# Machine-learning estimates for possibly hypothetical materials (not first-principles results)

Fm-3m MgO(100) on Pnma LaYO3(110) by ML-r2SCAN+rVV10 with HSE06 band edges → valence-band edge of MgO above that of LaYO<sub>3</sub> -0.27 eV